# A fitted model's guesses for materials that may not exist (not first-principles results)

[ML-r²SCAN with HSE06 band edges] LuSi/β-Ga2O3 (-201) stack (remark: this method failed a lab check): electron barrier = -0.28 eV
[ML-r²SCAN with HSE06 band edges] NbPt2/O-terminated diamond (111) stack (remark: this method failed a lab check): electron barrier = 3.74 eV
[ML-r²SCAN with HSE06 band edges] ScZn/AlP (110) stack (remark: this method failed a lab check): electron barrier = 0.39 eV
[ML-r²SCAN with HSE06 band edges] Na/α-Ga2O3 (0001) stack (remark: this method failed a lab check): electron barrier = 0.31 eV
[ML-r²SCAN with HSE06 band edges] YCu2/O-terminated diamond (100) stack (remark: this method failed a lab check): electron barrier = 4.18 eV
[ML-r²SCAN with HSE06 band edges] ScIn3/H-terminated diamond (100) stack (remark: this method failed a lab check): electron barrier = 4.80 eV
[ML-r²SCAN with HSE06 band edges] ErAu/AlGaN2 (0001) stack (remark: this method failed a lab check; 4f levels left out): electron barrier = 1.66 eV
[ML-r²SCAN with HSE06 band edges] ErSi on GaN(000-1) (remark: this method failed a lab check; 4f levels left out): electron barrier = 0.72 eV
[ML-r²SCAN with HSE06 band edges] Re3B on GaAs(001) (remark: this method failed a lab check): electron barrier = 0.67 eV
[ML-r²SCAN with HSE06 band edges] W2B on Ga2AsP(001) (remark: this method failed a lab check): electron barrier = 0.99 eV
[ML-r²SCAN with HSE06 band edges] Y2In/GaN (000-1) stack (remark: this method failed a lab check): electron barrier = 0.55 eV
[ML-r²SCAN with HSE06 band edges] YSe on InGaP2(001) (remark: this method failed a lab check): electron barrier = 0.86 eV